At the ML-DFT-r2SCAN level, the (112) surface of ZrBe2 (I41/amd) shows an E_vac − EF of 3.93 eV.

At the ML-HSE06 + spin-orbit coupling level, GaAs0.8125P0.1875/AlAs0.6875P0.3125 on GaAs(110) (remark: this method failed a lab check) shows a band offset CBM(AlAs0.6875P0.3125) − CBM(GaAs0.8125P0.1875) of -0.07 eV.

At the ML-HSE06 + spin-orbit coupling level, the Si0.34375Ge0.65625/AlAs0.4375P0.5625 heterojunction on a (001) Si0.5Ge0.5 substrate (remark: this method failed a lab check) shows a band offset CBM(AlAs0.4375P0.5625) − CBM(Si0.34375Ge0.65625) of -0.28 eV.

At the ML-r²SCAN with HSE06 band edges level, a substitutional Si impurity at the O site in Li4As3NbO12 (#146) (at the allowed chemical potentials that minimize its formation energy) (remark: further charges may be stable) shows a defect formation energy E^f for a mid-gap Fermi level of 4.75 eV.

At the ML-r²SCAN+rVV10 level, C15H22O2 (P21) shows a predicted E_gap of 4.08 eV.

At the ML-r²SCAN with HSE06's shift level, amorphous NaSiTe (atomic ratio Na:Si:Te = 6:37:57) (remark: a learned potential made the glass; this method failed a lab check) shows a predicted band gap energy by the Tauc method of 1.17 eV.

At the ML-DFT-r2SCAN level, the (103) surface of LaTh3MnZn3CuSi6 (Immm) shows a γ_surf of 1.24 J/m^2.

At the ML-DFT-r2SCAN level, MgNi2In (#123) shows a bulk modulus B0 of 115 GPa.

At the ML-r²SCAN+D3 level, amorphous GaGeAsTeS (atomic ratio Ga:Ge:As:Te:S = 8:21:34:9:28) (remark: a learned potential made the glass) shows a predicted band gap (tail states excluded) of 1.42 eV.

According to ML-r²SCAN+rVV10 with HSE06 band edges, P63/mmc TiSe(10-10) on Fm-3m CeO2(111) (remark: this method failed a lab check) has an electron Schottky barrier of 0.72 eV.

According to ML-DFT-r2SCAN, the Al2O3/Ti3Al interface (remark: a learned potential made the glass) has an unrelaxed work of adhesion of 2.94 J/m^2.

According to ML-DFT-r2SCAN, lithium indium sulfide (#156) has an ε∞ of 5.28.

At the ML-DFT-r2SCAN level, the (11-20) facet of ordered CaSe0.75S0.25 (#160) shows an ionisation energy of 5.29 eV.

At the ML-DFT-HSE06 level, a substitutional N impurity at the O site in Mg3BaO4 (#9) (remark: further charges may be stable) shows an E(+1/0) - E_VBM of 1.10 eV.

At the ML-DFT-r2SCAN level, PbZn2O3 (#36) shows an electronic part of the relative permittivity at the r²SCAN level of 4.84.

At the ML-DFT-r2SCAN level, Cd3Te2S (#44) shows a static relative permittivity of 10.5.